Surrogate-model predictions for materials that may not exist.

ML-r2SCAN+rVV10 run on Cu3Au(111) on PbWO4(101) (scheelite structure) (remark: this method failed a lab check) finished: work of separation W_sep = 0.6 J m⁻²
ML-r2SCAN run on monoclinic Sr2P2Se6 (010) surface [P2_1/c] finished: γ_surf = 0.3 J m⁻²
ML-r2SCAN+rVV10 run on amorphous As8Se25Te67 (remark: a learned potential made the glass) finished: Young's modulus = 18 GPa
ML-r2SCAN run on trigonal Sr2PdGe6 (10-10) surface [P-3m1] finished: γ_surf = 0.6 J m⁻²
ML-r2SCAN with HSE06 band edges run on monoclinic AgAlGe2O6 [C2/c], Ti(Al) (remark: further charges may be stable) finished: (+/0) level relative to the valence band maximum = 2.6 eV
ML-r2SCAN run on trigonal Lu8Y7VO16(O2)8 [P-3m1] finished: K_0 = 169 GPa
ML-HSE06 run on monoclinic Ga2O3 [C2/m], N(O) (remark: further charges may be stable) finished: (+/0) level relative to the valence band maximum = 1.5 eV
ML-r2SCAN run on tetragonal MgHgZn2O4 (001) surface [I-42m] finished: γ_surf = 1.1 J m⁻²
ML-r2SCAN run on orthorhombic Zr3Sc3Ga3Pd3C2 [Fmm2] finished: orientation-averaged linear expansion coefficient α(300 K) = 10 ppm/°C
ML-r2SCAN+rVV10 run on amorphous P47S16Si37 (remark: a learned potential made the glass) finished: Young's modulus = 44 GPa
ML-HSE06 run on monoclinic PdGeSe3 [C2/m] finished: predicted E_g = 1.6 eV
ML-r2SCAN run on monoclinic NaCuMn4Te6 [Cm] finished: predicted E_g = 0.0 eV
ML-r2SCAN run on amorphous P39Te61 (remark: a learned potential made the glass) finished: DC dielectric constant = 28
ML-r2SCAN run on cubic LiMgPdSi [F-43m] finished: K_0 = 96 GPa
ML-r2SCAN+rVV10 run on bilayer of Re2PSe2 (remark: this method failed a lab check) finished: ideal work of separation = 0.37 J m⁻²
ML-r2SCAN+D3 run on amorphous Si13Sb5Ga5Se77 (remark: a learned potential made the glass) finished: ΔE_f = -0.2 eV/atom
ML-r2SCAN+rVV10 run on monoclinic Cs2Be3SnP4 [Cm] finished: average LTC at 300 K excluding isotope scattering, from r2SCAN Boltzmann transport calculations = 5 W m⁻¹ K⁻¹
ML-r2SCAN+U run on Ba3Mo2O9 [P63/mmc], (10-10) surface, from the bulk band edges finished: ionization potential (IP) = 5.4 eV
ML-r2SCAN+rVV10 run on Co(10-10)/single-layer PtS2 contact finished: unrelaxed work of separation W_sep = 2.1 J m⁻²
ML-r2SCAN+rVV10 run on Fm-3m BaF2(110) on I41/amd YVO4(110) (remark: this method failed a lab check) finished: work of separation W_sep = 0.7 J m⁻²
ML-r2SCAN run on cubic Rh [Im-3m], dilute Mo solute finished: solution energy relative to the elemental solute = -1.0 eV
ML-r2SCAN+rVV10 run on amorphous Si0.69Zn0.18P0.07Ti0.06O1.855 (remark: a learned potential made the glass) finished: energy of formation = -2.8 eV/atom
ML-r2SCAN run on amorphous Sn0.35Ga0.34Zn0.31O1.52 (remark: a learned potential made the glass) finished: DC dielectric constant = 14
ML-r2SCAN+U run on rhombohedral Mg2SbMoO6 [R3] finished: K_0 = 175 GPa